Surrogate-model predictions

surrogate r²SCAN+rVV10 predicts that Fm-3m Cu(111) on Fm-3m ThP(100) has a work of separation of 2.1 J/m².

surrogate r²SCAN+rVV10 gives Pnnm InS(101) on F-43m CdS(110) a work of separation of 0.5 J/m².

surrogate r²SCAN+rVV10 gives Imma BaAg2(112) on C2/m BaBiO3(111) (remark: this method failed a lab check: work of separation) a work of separation of 2 J/m².

surrogate r²SCAN+rVV10 gives the carbon (111) (diamond structure)–chromium (110) interface (remark: this method failed its lab check) a work of separation of 2.8 J/m².

surrogate r²SCAN+rVV10 gives cubic cadmium selenide (100) covered by cubic aluminum phosphide (100) a work of separation of 1.1 J/m².

surrogate r²SCAN+rVV10 predicts that rhombohedral NaInSe2 (11-20) covered by face-centered cubic actinium (111) (remark: this method failed a lab check: work of separation) has a work of separation of 1.9 J/m².

surrogate r²SCAN+rVV10 gives the ceria (110) (fluorite type)–Al3Sc (111) interface (remark: this method failed a lab check: a work of adhesion's change between two substrates) a work of separation of 2.1 J/m².

surrogate r²SCAN+rVV10 predicts that rhombohedral thorium(IV) nitride (0001) covered by orthorhombic BaAu2P4 (001) has a work of separation of 1.3 J/m².

surrogate r²SCAN+rVV10 predicts that cubic lanthanum aluminate (100) covered by cubic manganese selenide (100) has a work of separation of 1.3 J/m².

surrogate r²SCAN+rVV10 predicts that I-42d MgGeP2(110) on Fm-3m Na2O(110) has a work of separation of 1.6 J/m².

surrogate r²SCAN+rVV10 gives cubic holmium monotelluride (100) covered by hexagonal yttrium diboride (11-20) a work of separation of 1.6 J/m².

surrogate r²SCAN+rVV10 gives rhombohedral indium fluoride (0001) covered by orthorhombic V2B3 (010) (remark: this method failed a lab check: work of separation) a work of separation of 2.3 J/m².

surrogate r²SCAN+rVV10 gives Pm-3m SrTiO3(110) on P-4m2 AlGaAs2(001) [zincblende (100)] a work of separation of 0.8 J/m².

surrogate r²SCAN+rVV10 gives hexagonal tungsten disulfide (0001) covered by trigonal zirconium ditelluride (0001) (remark: this method failed a lab check: work of separation) a work of separation of 0.3 J/m².

surrogate r²SCAN+rVV10 gives P63/mmc CuScO2(10-10) on P-3m1 Ho2O2Se(0001) a work of separation of 1.2 J/m².

surrogate r²SCAN+rVV10 gives Fm-3m Pb(111) on Pm-3m TaIr3(100) a work of separation of 3.2 J/m².